## Ni3B (010)/Zn2SnO4 (010) [spinel (110)] interface
ML-r2SCAN+rVV10 with HSE06 band edges results
remark: this method failed a lab check
electron barrier: 0.41 eV

## Fe(110) on TiSi2(010) (C49 structure)
ML-r2SCAN+rVV10 results
remark: this method failed a lab check
work of separation: 3.92 J/m²

## TiPt3Rh [Fmmm]
ML-r²SCAN results
plasma frequency: 3.85 eV

## Pt5HfBa6O18 [P-3m1]
ML-HSE06 results
formation energy: -1.93 eV per atom

## Sc2PTe [R-3m]
ML-r2SCAN+rVV10 results
formation energy: -1.59 eV per atom

## K18ZnSb2H6Cl3F17 [C2/m], (131) surface
ML-r²SCAN results
ionization energy: 4.27 eV

## KAs (001) on a RbHoSe2 (0001) substrate
ML-r2SCAN+rVV10 with HSE06 band edges results
remark: 4f levels left out
valence offset (film less substrate): 1.42 eV

## AlBiSCl4 [I-4], T = 300 K
ML-r2SCAN+rVV10 results
isotopically pure lattice thermal conductivity: 0.43 W/(m K)